These calculated values have been blurred a little, so none is exact

m-HfO2, Si on Hf's site next to Sr on Hf's site
functional: approximate HSE06
remark: the host may rearrange around Si_Hf–Sr_Hf(0)
thermodynamic 0/-2 level above the valence band: 1.44 eV

alpha-Al2O3, Ge on Al's site next to Y on Al's site
functional: approximate HSE06
binding energy (positive if they attract) (Ge_Al(-1) + Y_Al(0) → Ge_Al–Y_Al(-1)): 0.03 eV

monoclinic ZrO2, interstitial Au atoms in charge state +3
functional: approximate HSE06
diffusion barrier (within the (1 0 0) plane): 3.55 eV